Learned estimates of DFT results for possibly hypothetical materials (not first-principles results):

crystal, symmetry, method, result
MnSiO3, No. 148, ML-r2SCAN+U, width of the largest phonon bandgap 4 cm^-1
SrGa2Si2O8, No. 14, ML-r2SCAN shifted to the HSE06 gap, estimated excess of the optical onset over the energy gap 0.650 eV